Formula	Space group	Functional	Crystal binding energy relative to isolated atoms [eV atom⁻¹]
Sr5Hf3N8	R-3m, No. 166	ML-r2SCAN	5.43